Machine-learning estimates, not calculations

With estimated r2SCAN, we obtain for Hf_i, q = +4 in zinc-blende CdTe a diffusion barrier of 1.43 eV. Calculations on interstitial Li next to interstitial Li in monoclinic HfO2 with surrogate HSE06 yield a binding energy associated with Li_i(+1) + Li_i(+1) → Li_i–Li_i(+2) of -0.1 eV. With estimated HSE06, we obtain for a Cu atom at an interstitial site beside Ge replacing a Si atom in α-quartz SiO2 (remark: shallow levels aren't counted) a ε(+2/+1) measured down from the conduction band edge of 6.46 eV. With surrogate HSE06, we obtain for N at an interstitial site directly beside Ni occupying one Ga site in wurtzite GaN a binding energy of the -1 complex of 0.82 eV. Calculations on the N_O-Co_i pair in bixbyite In2O3 with estimated HSE06 yield a binding energy of the complex formed via N_O(-1) + Co_i(+1) → N_O–Co_i(0) of 0.75 eV. Calculations on a nearest-neighbor pair of Li at a Mg site and Ca in place of one Mg atom in MgO (Fm-3m) with ML-predicted HSE06 yield a binding energy (positive if they attract) (Fermi level at mid-gap) of 0.08 eV. Calculations on the nearest-neighbour configuration of Be at an interstitial site and the N_C substitutional defect in diamond with surrogate HSE06 (remark: shallow levels aren't counted) yield a 0/-1 level relative to the VBM of 4.73 eV. Calculations on Li replacing a Ga atom beside Al in place of one Ga atom in crystalline InGaZnO4, with Ga and Zn ordered in rows with ML-predicted HSE06 yield a complex binding energy for total charge 0 of 0.08 eV. With ML-estimated HSE06, we obtain for substitutional Ge on the Be sublattice paired with Zr on the Be site in wurtzite BeO (remark: shallow levels aren't counted) a position of the -3/-4 level above the VBM of 9.31 eV. Calculations on a Sc atom occupying a Si site paired with a C interstitial in HfSiO4 (I41/amd) with ML-estimated HSE06 (remark: shallow levels aren't counted) yield a +1/0 level below the conduction band minimum of 3.95 eV. Calculations on a vacancy left by a missing As atom and F at a site normally held by As on neighbouring sites in zinc-blende GaAs with ML-estimated HSE06 (remark: shallow levels aren't counted) yield a transition level above valence band (+1/0) of 0.88 eV. With ML-HSE06, we obtain for Nb replacing a W atom beside Mn at a W site in bulk 2H-WS2 an energy gain upon Mn_W(0) + Nb_W(-1) → Mn_W–Nb_W(-1) of -0.07 eV. With ML-HSE06, we obtain for Te on the P site paired with a P vacancy in charge state +2 in InP (F-43m) (zinc-blende) a migration barrier of 2.65 eV. Calculations on a complex of interstitial K and an interstitial Fe atom at nearest-neighbour separation in zinc-blende GaP (F-43m) with ML-estimated HSE06 (remark: shallow levels aren't counted) yield a +2/+1 level below the conduction band minimum of 1.48 eV. With ML-estimated HSE06, we obtain for vacancy-assisted Y on Ga sites (with V_Ga) in charge state -3 in GaSb (F-43m) (zinc-blende) a hopping barrier for long-range diffusion of 2.17 eV. Calculations on the La_Al-Re_Al complex in zinc-blende AlAs with surrogate HSE06 yield a binding energy with the Fermi level at mid-gap of 0.19 eV. Calculations on P interstitial carrying total charge +1 in germanium with ML-predicted r2SCAN yield a migration barrier of 0.56 eV. Calculations on the 1NN complex of Ga occupying one La site with one Al atom in place of a host La atom in A-La2O3 with ML-predicted HSE06 (remark: shallow levels aren't counted) yield a 0/-2 thermodynamic level (from VBM) of 4.35 eV. With surrogate HSE06, we obtain for germanium replacing an aluminum atom next to tin substituting for aluminum in corundum (Al2O3) a binding energy of the +2 complex of -0.45 eV. With ML-HSE06, we obtain for a Fe_i interstitial beside a Hf_Zn substitution in zinc-blende ZnSe a charge-conserving binding energy for Hf_Zn(0) + Fe_i(0) → Hf_Zn–Fe_i(0) of 0.44 eV. With ML-predicted HSE06, we obtain for the Mg_Sn substitutional defect directly beside the Y_Sn substitutional defect in rutile SnO2 (remark: shallow levels aren't counted) a charge transition level (0/-1) below the conduction band minimum of 1.66 eV. With ML-estimated HSE06, we obtain for the Si_Zr-Zn_Zr complex in monoclinic ZrO2 a binding energy (positive if they attract) (Si_Zr(+1) + Zn_Zr(+1) → Si_Zr–Zn_Zr(+2)) of 0.65 eV. With estimated HSE06, we obtain for substitutional Bi on the C sublattice next to an O interstitial in 4H-SiC an energy lowering upon pairing, Bi_C(+1) + O_i(-2) → Bi_C–O_i(-1) of 1.76 eV. Calculations on a boron atom occupying a hafnium site paired with a silicon atom occupying an oxygen site in Hf0.5Zr0.5O2 in hafnia's polar orthorhombic form, with Hf and Zr in alternate (001) planes with ML-predicted HSE06 yield a binding energy when E_F lies at the host's own trapped hole's level of 3.22 eV.